Formula; Space group; Functional; Mean electron mass [m_e]
Ag2TeO2; No. 14; ML-r2SCAN+rVV10; 0.80
BaHF; No. 129; ML-r2SCAN; 0.65
InBrF2; No. 136; ML-r2SCAN+rVV10; 0.37
MgH3C4N3O4; No. 4; ML-r2SCAN+rVV10; 6.0
Tl3TcBr7; No. 8; ML-r2SCAN+rVV10; 5.2
BaCr2RuO6; No. 63; ML-r2SCAN+U; 10.2
Na3Rh2YS6; No. 12; ML-r2SCAN; 0.77
FrP(SeO4)2; No. 12; ML-r2SCAN; 0.92
CuScGaO4; No. 10; ML-r2SCAN; 3.7
Zn2BeWN4; No. 15; ML-r2SCAN; 1.04
CaNi3Se4; No. 15; ML-r2SCAN+U; 0.68
Sc2S3; No. 169; ML-r2SCAN+rVV10; 1.16
Ba2Ca2Mg3GeO8; C2/m; ML-r2SCAN; 1.04
SiAsTe; No. 52; ML-r2SCAN+rVV10; 0.59
GeBrF3; No. 14; ML-r2SCAN+rVV10; 0.66
Ga5IrMn3O15; No. 2; ML-HSE06 with spin-orbit coupling where it matters, over all directions; 2.69
AgPO3; No. 136; ML-r2SCAN+rVV10; 0.53
ordered ZnSe0.2S0.8; No. 119; ML-r2SCAN; 0.191
C6H10N2S2; No. 15; ML-r2SCAN+rVV10; 2.55
BaSeO3; R3m; ML-r2SCAN; 0.88
RbCoP2O7; No. 160; ML-r2SCAN+U; 9.3
Na2TiO3; No. 29; ML-r2SCAN; 4.4
Rb2UCe2Se6; C2/m; ML-r2SCAN+rVV10; 13.7
Sr4Zr7SnF40; No. 15; ML-r2SCAN; 12.9
O7H6N2; No. 74; ML-r2SCAN+rVV10; 7.5
Fr2RbTe6As5; No. 194; ML-r2SCAN+rVV10; 0.37
Ca2NBr; P63/mmc; ML-r2SCAN; 0.62
KTlPbAuBr9; No. 2; ML-r2SCAN+rVV10; 1.78
Se10Sr13PbI2O2; No. 15; ML-r2SCAN+rVV10; 0.86
RbSeO4; No. 216; ML-r2SCAN; 8.6
CsSeO3F; No. 14; ML-r2SCAN; 0.76
vacancy-ordered double perovskite Cs2TiCl6; -; ML-r2SCAN+rVV10; 4.9